# Learned estimates of DFT results for known or invented materials

Sn7Sb14C3 in Pnma, #62 by ML-r2SCAN => plasma frequency 1.46 eV
Cu3CdSbS5 in Pnma, #62 by ML-r2SCAN+rVV10 => plasma frequency 0.83 eV
Dy3Co2Ga9 in Immm, #71 by ML-r2SCAN => plasma frequency 2.51 eV
TaCo2B in Cmcm, #63 by ML-r2SCAN => plasma frequency 2.29 eV